an ML model of a dielectric-dependent hybrid + spin-orbit coupling predicts that the strontium hafnate–potassium tantalate heterointerface on KNbO3(001) (remark: this method failed a lab check) has a ΔEv (SrHfO3 relative to KTaO3) of -0.19 eV.
ML-r²SCAN on a learned potential's paths gives interstitial hafnium diffusion in Hf2NbC3 in P-3m1, trigonal (path: the easiest) a diffusion barrier of 1.31 eV.
ML-r²SCAN predicts that SrMnRu in Imma, orthorhombic has an enthalpy of formation of 0.11 eV/atom.
ML-r²SCAN+rVV10 gives amorphous Ge20As39Se41 (at.%) (remark: a learned potential made the glass) an elastic modulus (E) of 20.4 GPa.
ML-r²SCAN+rVV10 with HSE06 band edges predicts that a Ti5Al2C3 (0001) (R-3m)/aluminum nitride (11-20) (P63mc) stack (remark: this method failed a lab check) has an n-type Schottky barrier of 2.22 eV.
ML-HSE06 + spin-orbit coupling predicts that AlAs0.8125Sb0.1875/GaP on GaAs(001) (remark: this method failed a lab check) has a ΔEv (AlAs0.8125Sb0.1875 relative to GaP) of 0.12 eV.
ML-r²SCAN gives MgTa5VSb8Rh8 in Cc, monoclinic a mh* of 1.82 mₑ.
ML-r²SCAN predicts that Nd2NBr3 in Pbcn has an electron effective mass m* of 1.24 mₑ.
ML-r²SCAN+rVV10 with HSE06 band edges predicts that the NaTlO2 (10-14) (R-3m)/lead fluorobromide (001) (P4/nmm) heterointerface has a ΔEv (NaTlO2 relative to PbBrF) of 1.08 eV.
ML-r²SCAN predicts that a neutral Al vacancy in AgAl2InSe4 in I-42m (Al-rich) has an E_f of 2.67 eV.
ML-r²SCAN predicts that a neutral oxygen vacancy (VO) in PbPt2O4 in P-1, triclinic (O-rich) has an E_f of 2.42 eV.
ML-r²SCAN gives Ca6ScS8 in Fm-3m, cubic (remark: without LO-TO splitting) an ω_max(Γ) of 313 cm^-1.